Machine-learning estimates, not calculations

ML-estimated HSE06 hybrid DFT predicts that an As substitutional on Si next to a Ga substitutional on Si in β-N$_4$Si$_3$ has a binding energy of the complex ((As$_{\mathrm{Si}}$–Ga$_{\mathrm{Si}}$)′′ formed from As$_{\mathrm{Si}}$′ + Ga$_{\mathrm{Si}}$′, positive if bound) of -0.43 eV. ML-HSE06 hybrid DFT predicts that As on Si's site next to Re on Si's site in α-quartz SiO2 [P3221] has a binding energy of the complex ((As$_{\mathrm{Si}}$–Re$_{\mathrm{Si}}$)$^{•}$ formed from As$_{\mathrm{Si}}^{•}$ + Re$_{\mathrm{Si}}^{×}$, positive if bound) of 0.73 eV. ML-predicted HSE06 hybrid DFT gives P on N's site next to Si on B's site in h-BN [P63/mmc] a binding energy of the complex ((P$_{\mathrm{N}}$–Si$_{\mathrm{B}}$)′ formed from P$_{\mathrm{N}}^{×}$ + Si$_{\mathrm{B}}$′, positive if bound) of 1.24 eV. surrogate HSE06 hybrid DFT gives interstitial Cr next to interstitial Na in diamond cubic Si [Fd-3m] a binding energy of the complex (neutral defects, positive if bound) of 0.3 eV. estimated r2SCAN meta-GGA predicts that Ti$_{\mathrm{i}}$ diffusion in AlN (charge state +3) has a migration barrier of 2.13 eV. estimated r2SCAN meta-GGA gives Ar$_{\mathrm{i}}$ diffusion in cuprite Cu$_2$O (charge state 0) a migration barrier of 0.36 eV. ML-estimated HSE06 hybrid DFT predicts that a Mg substitutional on Si next to interstitial F in zincblende Si$_{0.5}$Ge$_{0.5}$ (ordered mixed crystal) has a binding energy of the complex (E$_F$ at the CBM, positive if bound) of -0.26 eV. ML-HSE06 hybrid DFT predicts that Mo on Ga's site next to Se on P's site in zinc-blende GaP [F-43m] has a binding energy of the complex (E$_F$ at the CBM, positive if bound) of 0.82 eV.